Estimates, from a fitted model

# ML-estimated lattice part of the thermal conductivity [W/(m K)]
Mg5In2Sb6 | 1.59
O1 Rh1 Sb2 | 4.83
Dy1 Pd1 Sb1 | 4.67
Tm3Cu4B4 (Immm) | 9.1
Cu1 S2 Zn1 | 8.5
Fe2 O1 W1 | 7.4
Os1 S1 Sb2 | 4.80
Ca3.57Sm0.43Bi3 | 1.10
Ni1 Sn1 Ta1 | 4.68
Sb2 Se5 Si2 | 1.06
Cu0.3Ag0.7GaTe2 | 1.86
Ta0.85C0.15Pb | 2.17
K1 S8 W6 | 4.79
Bi2 Sr1 Zn2 | 1.77
Sb6Zn5Sn2 | 2.72
Be1 Cd3 Rb3 Sb3 Te10 | 0.355
As3CeV | 4.05
Nb0.799Mo0.051RuAs | 6.8
CuIn0.7Al0.3Te2 | 3.71
Mg3 Pr1 Sb3 | 2.49
Bi1 Se3 Si1 | 1.28
CuIn0.59Al0.41Te2 | 4.06
cubic Pr1 Rb1 Sn1 (No. 216) | 1.12
Mg1 Na1 P1 | 2.90